At the ML-HSE06 level, Li3Zn3GaN4 in P63/m shows an optical dielectric constant of 5.54.
According to ML-HSE06, Nd2Ti3O9 in Cm has an optical dielectric constant of 5.16.
According to ML-r²SCAN, Na3VO3Se in R3c has an optical dielectric constant of 3.23.
At the ML-HSE06 level, Ca3Mg4Ge9O16 in I-4 shows an optical dielectric constant of 4.08.